Estimated by a model fitted to DFT

Pt2Ge(10-10) [P-62m]/CsCl(110) [Pm-3m]
functional: ML-predicted r2SCAN+rVV10
remark: this method failed a lab check: work of separation
interfacial work of separation: 0.5 J m⁻²